Machine-learning estimates for known or invented materials (not first-principles results)

ML-DFT-PBEsol gives the (100) surface of Gd4O5 in Iba2 an ionization energy of 2.89 eV. ML-r²SCAN+rVV10 predicts that the (110) facet of KCu3Se2 in No. 12 has an ionization energy of 3.73 eV. ML-DFT-r2SCAN predicts that the (010) facet of MgZn5Be4S10 in No. 8 has an ionization energy of 6.46 eV. ML-r²SCAN+rVV10 gives the (11-20) surface of Zn3SeO2 in P3m1 an ionization energy of 5.84 eV. ML-DFT-r2SCAN gives the (100) facet of Na3TaSe4 in No. 215 an ionization energy of 4.91 eV. ML-DFT-r2SCAN predicts that the (10-10) facet of Th(CN2)2 in No. 148 has an ionization energy of 6.08 eV. ML-DFT-r2SCAN gives the (110) facet of BaSrNiWO6 in No. 216 an ionization energy of 5.68 eV. ML-DFT-r2SCAN predicts that the (001) facet of RbGa(NH2)F3 in No. 19 has an ionization energy of 6.19 eV. ML-r²SCAN+U gives the (111) facet of MgV2Cu7O12 in No. 14 an ionization energy of 5.54 eV. ML-DFT-r2SCAN gives the (111) facet of Rb2InGaF6 in No. 225 an ionization energy of 5.00 eV. ML-DFT-r2SCAN gives the (10-11) facet of lithium calcium phosphate in No. 169 an ionization energy of 5.43 eV. ML-DFT-r2SCAN predicts that the (111) facet of FrLa(SeO3)2 in No. 15 has an ionization energy of 5.68 eV. ML-DFT-r2SCAN gives the (130) facet of Cd3Be2O5 in No. 36 an ionization energy of 5.72 eV. ML-DFT-r2SCAN predicts that the (130) facet of strontium phosphate in No. 64 has an ionization energy of 5.86 eV. ML-r²SCAN+rVV10 predicts that the (01-18) facet of NaYSe2 in No. 166 has an ionization energy of 5.30 eV. ML-r²SCAN+rVV10 gives the (110) facet of MnTi2S6 in No. 9 an ionization energy of 6.17 eV. ML-DFT-r2SCAN gives the (100) facet of strontium metaniobate in No. 200 an ionization energy of 6.20 eV. ML-r²SCAN+rVV10 predicts that the (001) facet of GaSiS in No. 14 has an ionization energy of 5.55 eV. ML-DFT-r2SCAN gives the (001) facet of CaCu2O2 in No. 92 an ionization energy of 4.05 eV. ML-r²SCAN+rVV10 predicts that the (11-3) facet of La2CuTiO6 in No. 14 has an ionization energy of 5.50 eV. ML-DFT-r2SCAN gives the (11-20) facet of CsLuO2 in No. 166 an ionization energy of 3.05 eV. ML-DFT-r2SCAN predicts that the (100) facet of NaCuNiSnO4 in No. 43 has an ionization energy of 4.02 eV. ML-r²SCAN+rVV10 predicts that the (100) facet of Cu2CdGeTe2Se2 in No. 5 has an ionization energy of 4.84 eV. ML-r²SCAN+rVV10 predicts that the (001) surface of KSiB3 in Cmm2 has an ionization energy of 2.37 eV. ML-DFT-r2SCAN gives the (10-11) facet of NaLi2Y3Te2S4 in No. 166 an ionization energy of 4.91 eV. ML-DFT-r2SCAN predicts that the (211) facet of magnesium thioaluminate in No. 220 has an ionization energy of 6.39 eV. ML-DFT-r2SCAN predicts that the (100) surface of Cd3S2BrCl in P213 has an ionization energy of 6.64 eV. ML-r²SCAN+rVV10 gives the (100) surface of Ti4Se2F12 in P21/c an ionization energy of 7.22 eV. ML-DFT-r2SCAN predicts that the (10-1) facet of SrVO2(SO4)·H2O in No. 14 has an ionization energy of 5.31 eV. ML-DFT-r2SCAN gives the (101) surface of Ba2SrSiO5 in I4/mcm an ionization energy of 4.20 eV. ML-DFT-r2SCAN predicts that the (110) facet of BaTaF7 in No. 205 has an ionization energy of 9.46 eV. ML-DFT-r2SCAN gives the (110) facet of YAcO3 in No. 11 an ionization energy of 4.77 eV.